Learned estimates of DFT results for real and hypothetical materials (not simulated directly).

| Formula | Theory | Spacing [Å] |
|---|---|---|
| Co(0001) on MoSi2(101) (molybdenum disilicide structure) | ML-r²SCAN+rVV10 | 1.77 |